Estimates for ideal, clean interfaces

{"compound": "Ca₂SiO₄(100) with a NiSb(0001) overlayer", "method": "ML-r2SCAN+rVV10", "remark": "this method failed a lab check: work of separation", "work per unit area to separate the interface into two free surfaces [J/m^2]": 1.26}
{"compound": "BaMg₂Sb₂(101̄1) with a MnPt(101) overlayer", "method": "ML-r2SCAN+rVV10", "remark": "this method failed a lab check: work of separation", "work per unit area to separate the interface into two free surfaces [J/m^2]": 1.36}
{"compound": "Ga(010) deposited on α-silicon nitride-type Si₃N₄(101̄0)", "method": "ML-r2SCAN+rVV10", "remark": "this method failed its lab check", "reversible work per unit area to separate the interface into two free surfaces [J/m^2]": 2.11}
{"compound": "Pnma CoB(110) on I4/mmm TiAl3(001)", "method": "ML-r2SCAN+rVV10", "work per unit area to separate the interface into two free surfaces [J/m^2]": 4.41}
{"compound": "BaSnO₃(100) with a PtTe₂(0001) overlayer", "method": "ML-r2SCAN+rVV10", "remark": "this method failed a lab check: work of separation", "work per unit area to separate the interface into two free surfaces [J/m^2]": 0.53}
{"compound": "NaInSe₂(011̄2) with a VB(010) overlayer", "method": "ML-r2SCAN+rVV10", "remark": "this method failed a lab check: work of separation", "work per unit area to separate the interface into two free surfaces [J/m^2]": 2.15}
{"compound": "Fm-3m ErSb(100) on Fd-3m LaRh2(100)", "method": "ML-r2SCAN+rVV10", "work per unit area to separate the interface into two free surfaces [J/m^2]": 2.11}
{"compound": "AlInAs₂(100) [zincblende (110)] with a SrSe(100) overlayer", "method": "ML-r2SCAN+rVV10", "work per unit area to separate the interface into two free surfaces [J/m^2]": 0.41}
{"compound": "ScB₂(112̄0) with a TaN(101̄0) [P6̄2m] overlayer", "method": "ML-r2SCAN+rVV10", "work per unit area to separate the interface into two free surfaces [J/m^2]": 5.47}
{"compound": "TiO₂(101) [P4₂/mnm] with a LuPd(110) overlayer", "method": "ML-r2SCAN+rVV10", "remark": "this method failed a lab check: work of separation", "work per unit area to separate the interface into two free surfaces [J/m^2]": 2.51}
{"compound": "Fd-3m YIr2(100) on R-3m Bi2Se3(0001)", "method": "ML-r2SCAN+rVV10", "remark": "this method failed a lab check: work of separation", "work per unit area to separate the interface into two free surfaces [J/m^2]": 1.74}
{"compound": "Cu₃Al(021) with a WTe₂(001) overlayer", "method": "ML-r2SCAN+rVV10", "work per unit area to separate the interface into two free surfaces [J/m^2]": 0.77}